# Approximate values from a learned model for materials that may not exist (not simulated directly)

| crystal | space group | case | method | remark | result |
|---|---|---|---|---|---|
| non-crystalline Hf0.58Mg0.42O1.189N0.261 | - | - | ML-r²SCAN with HSE06's shift | a learned potential made the glass; this method failed a lab check | estimated band gap energy by the Tauc method 4.18 eV |
| tetragonal CoHfS3 | P4/mmm, No. 123 | - | ML-r²SCAN+rVV10 | - | formation energy -1.07 eV/atom |
| amorphous Si52Mg48 oxynitride with 44% N | - | - | ML-r²SCAN with HSE06's shift | a learned potential made the glass; this method failed a lab check | estimated band gap energy by the Tauc method 4.75 eV |
| cubic Y2O3 | Ia-3, No. 206 | F_O center, in the growth that favours it most | ML-r²SCAN with HSE06 band edges | further charges may be stable | E_form (EF at midgap) -1.51 eV |
| rhombohedral CdIn4P4Se | R3m, No. 160 | V_P center | ML-DFT-HSE06 | further charges may be stable | acceptor ionization energy (0/−) 1.14 eV |
| orthorhombic Ta6Ru5Pd | Immm, No. 71 | - | ML-DFT-r2SCAN | - | Drude plasma energy ħΩ_p 4.44 eV |
| orthorhombic TlB3O5 | P2_12_12_1, No. 19 | Be_B center, in the growth that favours it most | ML-r²SCAN with HSE06 band edges | further charges may be stable | E_form (EF at midgap) 0.18 eV |
| Pb(001) on KTaO3(110) (cubic perovskite structure) | - | - | ML-r²SCAN+rVV10 with HSE06 band edges | - | electron barrier height -0.48 eV |
| orthorhombic TiSn3O8 | Immm, No. 71 | Ge_Sn center | ML-DFT-HSE06 | further charges may be stable | (+/0) thermodynamic transition level above the valence band edge 0.36 eV |
| VN(110)–Os(0001) interface | - | - | ML-r²SCAN+rVV10 | this method failed a lab check | interfacial work of separation 4.25 J/m^2 |
| orthorhombic La2RhAu2 | Cmcm, No. 63 | - | ML-DFT-r2SCAN | - | modulus of rigidity 19.1 GPa |
| amorphous SiO2/HfO2 with an oxide layer of 50% Mg and 50% Y | - | - | ML-DFT-r2SCAN | a learned potential made the glass; this method failed a lab check; the HfO2 is largely crystalline | ΔVth -0.371 V |
| orthorhombic Nd3AlO6 | Cmc2_1, No. 36 | - | ML-DFT-r2SCAN | 4f levels left out | estimated bandgap energy 4.75 eV |
| AlAs(001) with a ScCo overlayer | - | - | ML-DFT-r2SCAN | - | interface energy E_int 0.30 J/m^2 |
| C8H24Cl2CuN4O8 | P-1 | - | ML-r²SCAN+rVV10 | - | average electron effective mass 30 mₑ |
| monoclinic C8F5BrN4 | P2_1/c, No. 14 | - | ML-DFT-HSE06 | - | estimated bandgap energy 3.75 eV |
| Pbam Y4C5(100)/Fm-3m NaCl(100) | - | - | ML-r²SCAN+rVV10 with HSE06 band edges | this method failed a lab check | electron barrier height 1.29 eV |
| (010) monoclinic Li4MnGe2Se7 surface | Cc, No. 9 | - | ML-DFT-r2SCAN | - | surface energy γ 0.41 J/m^2 |
| cubic PdTl6Te2 | Fm-3m, No. 225 | - | ML-r²SCAN+rVV10 | - | Drude plasma energy ħΩ_p 2.04 eV |
| orthorhombic Sc2InB2 | Cmmm, No. 65 | - | ML-DFT-r2SCAN | - | compression modulus 112 GPa |
| tetragonal ZnLa2Sc2O7 | P4_2/mnm, No. 136 | La_Zn center, in the growth that favours it most | ML-r²SCAN with HSE06 band edges | further charges may be stable | E_form (EF at midgap) 1.58 eV |
| Co-ended CoSi(111)–RuAl(110) interface | - | - | ML-r²SCAN+rVV10 | this method failed a lab check | interfacial work of separation 3.83 J/m^2 |
| Pna2_1 ZnGeN2(010) on top of Pnma Sb2Se3(100) | - | - | ML-r²SCAN+rVV10 with HSE06 band edges | - | valence band offset Ev(ZnGeN2) − Ev(Sb2Se3) -0.98 eV |
| non-crystalline (In2O3)0.492(SiO2)0.387(Ga2O3)0.121 | - | - | ML-DFT-r2SCAN | a learned potential made the glass | εs 12.2 |